Properties predicted by machine learning for materials that may not exist (not calculations).

At the ML-r2SCAN+rVV10 shifted to the HSE06 gap level, C16H9VO6 (Pc, #7) shows a birefringence Δn at long wavelengths of 0.32. According to ML-r2SCAN shifted to the HSE06 gap, Na2CeAg2O4 (C2/m, #12) has a birefringence Δn at long wavelengths of 0.230. According to ML-r2SCAN shifted to the HSE06 gap, GaP2O6F (C2/c) has a birefringence Δn at long wavelengths of 0.035. At the ML-r2SCAN+rVV10 shifted to the HSE06 gap level, C6H14INO5 (P21, #4) shows a birefringence Δn at long wavelengths of 0.053.